Rough figures, taken from calculations and perturbed at random

formula	system	theory	remark	kinetic barrier to long-range diffusion (along [0 0 1]) [eV]
rutile GeO2	interstitial Ni atoms in the +2 charge state, unpaired electrons: 2	approximate r2SCAN	By the program's test, r2SCAN's top is a crossing of two electronic states, and not a smooth saddle	1.2